## PdIn/In2AsP(001) metal-semiconductor junction
ML-DFT (r2SCAN) results
interface energy per unit area: 0.80 J/m²

## erbium monosilicide/indium arsenide (110) metal-semiconductor junction
ML-DFT (r2SCAN) results
interface energy per unit area: -0.28 J/m²